# Estimates from a network trained on simulations for possibly hypothetical materials

1. Hf$_2$ZrO$_6$ (Pbcn): ML-HSE06 hybrid DFT predicted band gap 6.22 eV
2. Rb2Tl2TeSe (P3m1): ML-HSE06 hybrid DFT predicted band gap 1.70 eV
3. GaTaO$_4$ (gallium tantalate) (I4$_1$md): ML-HSE06 hybrid DFT predicted band gap 4.12 eV
4. Gd$_3$ScO$_6$ (Ia$\bar{3}$): ML-DD-r2SCANH with spin-orbit coupling predicted band gap 5.84 eV
5. Rb$_{12}$AgGe$_{16}$Au$_3$ (C2/c): ML-HSE06 hybrid DFT predicted band gap 1.46 eV
6. TlCoVSe$_3$ (P2$_1$/m): ML-HSE06 hybrid DFT predicted band gap 0.83 eV
7. La$_4$Fe$_2$GaTlO$_{12}$ (R32): ML-HSE06 hybrid DFT predicted band gap 3.09 eV
8. Y$_2$GeSO$_8$ (I$\bar{4}$): ML-HSE06 hybrid DFT predicted band gap 6.27 eV
9. ZrPO$_3$N (P4$_1$): ML-HSE06 hybrid DFT predicted band gap 4.47 eV
10. K$_2$U$_3$O$_8$(TiO$_3$)$_2$ (P$\bar{1}$): ML-HSE06 hybrid DFT predicted band gap 3.83 eV
11. ZrMn$_2$Ag$_4$Se$_{11}$ (P3$_1$12): ML-HSE06 hybrid DFT predicted band gap 0.00 eV
12. LuTa$_3$S$_9$ (P2$_1$/m): ML-DD-r2SCANH with spin-orbit coupling predicted band gap 0.94 eV
13. Ta$_2$V$_4$O$_9$ (P3c1): ML-HSE06 hybrid DFT predicted band gap 1.94 eV
14. TlBa$_2$(OH)$_7$ (C2/c): ML-HSE06 hybrid DFT predicted band gap 4.11 eV
15. YGa$_3$Al$_8$P$_{12}$ (C2/m): ML-DD-RSH-CAM predicted band gap 2.00 eV
16. chalcopyrite-type zinc tin antimonide: ML-HSE06+D3 predicted band gap 0.53 eV
17. Fr$_4$RbHg$_3$F$_{12}$ (Im$\bar{3}$m): ML-HSE06 hybrid DFT predicted band gap 0.00 eV
18. Sn$_2$(SO$_4$)$_3$ (P$\bar{1}$): ML-HSE06 hybrid DFT predicted band gap 4.67 eV
19. Li$_2$Sr$_2$ScInN$_4$ (Pc): ML-HSE06 hybrid DFT predicted band gap 2.77 eV
20. Ba$_2$LuNbO$_6$ (I4/m): ML-HSE06 hybrid DFT predicted band gap 4.52 eV
21. CoTa$_2$S$_6$ (P$\bar{1}$): ML-HSE06 hybrid DFT predicted band gap 0.34 eV
22. Mg$_6$SbAsP$_2$ (I$\bar{4}$): ML-HSE06 hybrid DFT predicted band gap 1.88 eV
23. Cs4Pa3UO12 (Im-3m): ML-HSE06 hybrid DFT predicted band gap 3.81 eV
24. monoclinic CoMnCuF6 (C2/c): ML-HSE06 hybrid DFT predicted band gap 2.88 eV
25. PbS$_2$ (lead(IV) sulfide) (Pbca): ML-HSE06 hybrid DFT predicted band gap 1.23 eV
26. K$_4$W$_2$O$_6$Nb$_2$·3H$_2$O (C2/c): ML-HSE06 hybrid DFT predicted band gap 1.26 eV
27. RbNaAl2Cl8 (R-3): ML-HSE06 hybrid DFT predicted band gap 6.98 eV
28. Y$_2$SiSe (I4$_1$/amd): ML-HSE06 hybrid DFT predicted band gap 0.00 eV
29. CaCO$_3$ (calcium carbonate) (R$\bar{3}$c): ML-HSE06 hybrid DFT predicted band gap 7.09 eV
30. LuI$_3$ (lutetium iodide) (R$\bar{3}$c): ML-GW (G₀W₀@r2SCAN) predicted band gap 4.60 eV
31. Sr2Nb2O7 (P21/c): ML-HSE06 hybrid DFT predicted band gap 4.35 eV
32. Rb$_2$Zn$_2$ThBi$_4$ (C2/m): ML-HSE06 hybrid DFT predicted band gap 0.00 eV